Learned estimates of DFT results for materials that may not exist (not simulated directly)

We ran ML-r²SCAN on the interchange of one Mg atom and one Cd atom in MgCd₃S₄ in P4̄3m, No. 215 (charge: 0) and found that its energy to exchange two nearby atoms is -0.04 eV.
When the interchange of one Si atom and one Ce atom in CeGeSi in I4₁md, No. 109 (charge: 0) is calculated with ML-r²SCAN, the energy to exchange two nearby atoms is 3.63 eV.
When the interchange of one Hf atom and one Cr atom in HfCrB₄ in Cmmm, No. 65 (charge: 0) is calculated with ML-r²SCAN, the energy to exchange two nearby atoms is 2.30 eV.
When the interchange of one Ge atom and one Sc atom in Sc₂Ge in P6̄2m, No. 189 (charge: 0) is calculated with ML-r²SCAN, the energy to exchange two nearby atoms is 3.86 eV.
When the interchange of one As atom and one La atom in La₃AsO₆ in R3̄, No. 148 (charge: 0) is calculated with ML-r²SCAN, the energy to exchange two nearby atoms is 2.39 eV.
We ran ML-r²SCAN on the interchange of one La atom and one N atom in La₂Zn₂BN₃ in Pmmn, No. 59 (charge: 0) and found that its energy to exchange two nearby atoms is 7.82 eV.
When the interchange of one Al atom and one Ge atom in Al₂GeS₃ in Cmc2₁, No. 36 (charge: 0) is calculated with ML-r2SCAN+rVV10, the energy to exchange two nearby atoms is 2.07 eV.
When the interchange of one Sn atom and one Nb atom in SnNb₄O₁₂ in C2, No. 5 (charge: 0) is calculated with ML-r²SCAN, the energy to exchange two nearby atoms is 0.41 eV.
When the interchange of one Ag atom and one Si atom in LaAgSi in I4₁md, No. 109 (charge: 0) is calculated with ML-r²SCAN, the energy to exchange two nearby atoms is 0.41 eV.
We ran ML-r²SCAN on Al and Ti on each other's sites in Ti2AlC in P63/mmc (charge: 0) and found that its energy to exchange two nearby atoms is 3.13 eV.
When the interchange of one Zn atom and one Mo atom in Ca₂ZnMoO₆ in Fm3̄m, No. 225 (charge: 0) is calculated with ML-r²SCAN, the energy to exchange two nearby atoms is 2.62 eV.
We ran ML-r²SCAN on Ta and Y on each other's sites in YTa7O19 in P-6c2 (charge: 0) and found that its energy to exchange two nearby atoms is 2.35 eV.
We ran ML-r²SCAN on Si and Bi on each other's sites in Sc6Si2Bi in Immm (charge: 0) and found that its energy to exchange two nearby atoms is 0.53 eV.
When the interchange of one Cu atom and one Pt atom in TaPt₆Cu₅ in Cmmm, No. 65 (charge: 0) is calculated with ML-r²SCAN, the energy to exchange two nearby atoms is 0.21 eV.
We ran ML-r²SCAN on the interchange of one Mg atom and one Ag atom in Mg₂AgZn₃ in Fmmm, No. 69 (charge: 0) and found that its energy to exchange two nearby atoms is 0.32 eV.
We ran ML-r²SCAN on the interchange of one Nb atom and one Pd atom in NbPd₃ in Pm3̄m, No. 221 (charge: 0) and found that its energy to exchange two nearby atoms is 1.12 eV.
When the interchange of one Nb atom and one Se atom in Nb₁₄Se₅ in Pnma, No. 62 (charge: 0) is calculated with ML-r²SCAN, the energy to exchange two nearby atoms is 1.73 eV.
When Ni and Pd on each other's sites in NiPd in P4/mmm (charge: 0) is calculated with ML-r²SCAN, the energy to exchange two nearby atoms is 0.17 eV.
When the interchange of one Hf atom and one B atom in Hf₅B₂ in C2/c, No. 15 (charge: 0) is calculated with ML-r²SCAN, the energy to exchange two nearby atoms is 4.52 eV.
When the interchange of one Pt atom and one Sn atom in Pd₆Pt₃Sn in P2₁/m, No. 11 (charge: 0) is calculated with ML-r²SCAN, the energy to exchange two nearby atoms is -0.17 eV.
When the interchange of one P atom and one N atom in Al₄PN₃ in Pm3̄m, No. 221 (charge: 0) is calculated with ML-r²SCAN, the energy to exchange two nearby atoms is 4.23 eV.
When the interchange of one As atom and one Zn atom in BaZnAs in I4₁md, No. 109 (charge: 0) is calculated with ML-r²SCAN, the energy to exchange two nearby atoms is 1.29 eV.
When the interchange of one Po atom and one Cd atom in CdPoO₃ in Pnma, No. 62 (charge: 0) is calculated with ML-r²SCAN, the energy to exchange two nearby atoms is 1.40 eV.
When the interchange of one La atom and one Y atom in LaYRhPd in Cmcm, No. 63 (charge: 0) is calculated with ML-r²SCAN, the energy to exchange two nearby atoms is 0.11 eV.